Estimates for ideal, clean interfaces

cubic TiW(110) [bcc (110)]/hexagonal Ho(0001) interface
functional: ML-estimated r2SCAN+rVV10
ideal work of separation: 3.3 J/m^2

cubic Si(100)/tetragonal Cu$_2$WS$_4$(001) interface
functional: ML-estimated r2SCAN+rVV10
ideal work of separation: 0.9 J/m^2

hexagonal Ti$_2$AlC(0001)/cubic CaF$_2$(110) interface
functional: ML-estimated r2SCAN+rVV10
remark: this method failed a lab check: work of separation
ideal work of separation: 0.9 J/m^2

Sc(0001) in contact with RuSi(110) (caesium chloride type)
functional: ML-estimated r2SCAN+rVV10
remark: this method has passed no lab check, and failed one on pairs that react
ideal work of separation: 3.6 J/m^2

tetragonal Sr$_3$Ti$_2$O$_7$(001)/tetragonal Cu$_2$ZnGeSe$_4$(001) interface
functional: ML-estimated r2SCAN+rVV10
ideal work of separation: 0.8 J/m^2

hexagonal YCu$_5$(10$\bar{1}$0)/orthorhombic SrV$_2$O$_6$(100) interface
functional: ML-estimated r2SCAN+rVV10
remark: this method failed a lab check: work of separation
ideal work of separation: 1.6 J/m^2

CsCl-type ThTe(110)/cubic SrTiO$_3$(100) interface
functional: ML-estimated r2SCAN+rVV10
remark: this method failed a lab check: work of separation
ideal work of separation: 1.8 J/m^2

C2/c V2Se9(110) on P63/mmc MoS2(0001)
functional: ML-estimated r2SCAN+rVV10
ideal work of separation: 0.2 J/m^2

SiO$_2$(001) [I$\bar{4}$2d]/tetragonal ZnGa$_2$Se$_4$(100) interface
functional: ML-estimated r2SCAN+rVV10
ideal work of separation: 1 J/m^2

Cmcm TaB(001) on P42/mnm MgF2(110)
functional: ML-estimated r2SCAN+rVV10
remark: this method failed a lab check: work of separation
ideal work of separation: 0.9 J/m^2

Ag(111) in contact with TiC(110) (rock salt type)
functional: ML-estimated r2SCAN+rVV10
remark: this method has passed no lab check, and failed one on pairs that react
ideal work of separation: 2.5 J/m^2

P4/nmm ZrSiS(001) on P212121 ZnO2H2(101)
functional: ML-estimated r2SCAN+rVV10
remark: this method failed a lab check: work of separation
ideal work of separation: 0.5 J/m^2

cubic LaH$_2$(111)/orthorhombic BaH$_2$(001) interface
functional: ML-estimated r2SCAN+rVV10
remark: this method failed a lab check: work of separation
ideal work of separation: 0.9 J/m^2

Rh(001) in contact with SrVO$_3$(110) (cubic perovskite type)
functional: ML-estimated r2SCAN+rVV10
remark: this method has passed no lab check, and failed one on pairs that react
ideal work of separation: 1.8 J/m^2

P6/mmm LaCu2(0001) on Fm-3m Pt(110)
functional: ML-estimated r2SCAN+rVV10
ideal work of separation: 4.5 J/m^2

Pt(111) in contact with Ta$_3$N$_5$(011) (pseudobrookite type)
functional: ML-estimated r2SCAN+rVV10
remark: this method failed its lab check
ideal work of separation: 1.9 J/m^2

I4/mcm CuAl2(110) on P-3m1 Ti2O(10-10)
functional: ML-estimated r2SCAN+rVV10
ideal work of separation: 3.7 J/m^2

cubic ScB$_{12}$(110)/orthorhombic Pd$_2$B(101) interface
functional: ML-estimated r2SCAN+rVV10
ideal work of separation: 3.2 J/m^2

Fm-3m Pd(100) on R-3m NaYS2(10-14)
functional: ML-estimated r2SCAN+rVV10
remark: this method failed a lab check: work of separation
ideal work of separation: 1.6 J/m^2

fcc Ac(100)/tetragonal Ni$_3$P(100) interface
functional: ML-estimated r2SCAN+rVV10
ideal work of separation: 3.1 J/m^2

hexagonal AuSn(10$\bar{1}$0)/perovskite LaLuO$_3$(100) interface
functional: ML-estimated r2SCAN+rVV10
remark: this method failed a lab check: work of separation
ideal work of separation: 1.1 J/m^2

V(110) in contact with N-terminated Ta$_2$N(0001) (ε-Fe2N type)
functional: ML-estimated r2SCAN+rVV10
remark: this method has passed no lab check, and failed one on pairs that react
ideal work of separation: 5.5 J/m^2

cubic SrO(100)/tetragonal CaMoO$_4$(001) interface
functional: ML-estimated r2SCAN+rVV10
ideal work of separation: 0.7 J/m^2

tetragonal Mo$_3$B$_2$(110)/hexagonal Ru(0001) interface
functional: ML-estimated r2SCAN+rVV10
ideal work of separation: 5.7 J/m^2